Surrogate-model predictions

## zinc-blende GaAs (space group F-43m), As on Ga's site next to In on Ga's site
estimated HSE results
remark: shallow levels aren't counted
(+/0) defect level above the top of the valence band: 0.81 eV

## zinc-blende CdTe (space group F-43m), F on Te's site next to interstitial Na
estimated HSE results
complex binding energy (energy released on pairing) for F_Te (q = +1) + Naᵢ (q = +1) ⇌ (F_Te-Naᵢ) (q = +2): -0.1 eV

## hexagonal lanthanum(III) oxide (space group P-3m1), complex of substitutional C on the La site and substitutional N on the O site
estimated HSE results
complex binding energy (energy released on pairing) for C_La (q = +1) + N_O (q = +7) ⇌ (C_La-N_O) (q = +8): 1.64 eV

## bixbyite indium sesquioxide (space group Ia-3), complex of substitutional Cl on the O site and substitutional Ge on the In site
ML-predicted HSE results
complex binding energy (energy released on pairing) for Fermi level at the conduction band minimum: -0.34 eV

## rutile TiO2 (space group P42/mnm), F on O's site next to N on O's site
ML-estimated HSE results
remark: shallow levels aren't counted
(6+/5+) defect level above the top of the valence band: 1.48 eV

## monoclinic HfO2 (space group P21/c), interstitial F next to interstitial K
estimated HSE results
remark: shallow levels aren't counted
(+/0) defect level above the top of the valence band: 1.03 eV

## zinc-blende InP (space group F-43m), Sn on In's site next to Ta on In's site
surrogate HSE results
complex binding energy (energy released on pairing) for Sn_In (q = +1) + Ta_In (q = 0) ⇌ (Sn_In-Ta_In) (q = +1): 0.05 eV

## TaN (space group P-6m2), Mo migration by the vacancy mechanism, WC-type, on N's site, paired with a vacancy of N
surrogate r²SCAN results
migration barrier: 4.93 eV

## BN (space group F-43m), S on N's site next to interstitial Ni
ML-predicted HSE results
complex binding energy (energy released on pairing) for Fermi level in the middle of the gap: -0.21 eV

## 2H-MoS2 (space group P63/mmc), Ta on Mo's site next to Y on Mo's site
ML-predicted HSE results
remark: shallow levels aren't counted
(-/2-) defect level above the top of the valence band: 0.42 eV

## zinc-blende gallium monophosphide (space group F-43m), complex of C at an interstitial site and O at an interstitial site
ML-HSE results
complex binding energy (energy released on pairing) for Cᵢ (q = -2) + Oᵢ (q = 0) ⇌ (Cᵢ-Oᵢ) (q = -2): 0.71 eV

## α-quartz GeO2 (space group P3121), Sb on Ge's site next to interstitial Be
ML-estimated HSE results
complex binding energy (energy released on pairing) for Sb_Ge (q = +1) + Beᵢ (q = 0) ⇌ (Sb_Ge-Beᵢ) (q = +1): 1.38 eV

## rhombohedral yttrium oxide fluoride (space group R-3m), diffusion of interstitial P, singly positive
ML-HSE results
migration barrier: 1.28 eV

## cubic diamond (carbon), complex of a Mg substitutional and a Ni substitutional
surrogate HSE results
complex binding energy (energy released on pairing) for Fermi level at the valence band maximum: 5.45 eV

## beta-Si3N4 (space group P63/m), Hf on Si's site next to Zr on Si's site
surrogate HSE results
remark: shallow levels aren't counted
(+/0) defect level above the top of the valence band: 0.04 eV

## wurtzite zinc monoxide (space group P6₃mc), diffusion of interstitial Sn, net charge 0
ML-HSE results
migration barrier: 0.94 eV